Estimates from a network trained on simulations for known or invented materials.

When KSrTiRuO₆ (space group #47) is calculated with ML-r²SCAN and r²SCAN+rVV10, the static dielectric constant ε_0 is 95.
When Cs₃Al(BCl₄)₆ (space group #14) is calculated with ML-r²SCAN and HSE06, the static dielectric constant ε_0 is 4.41.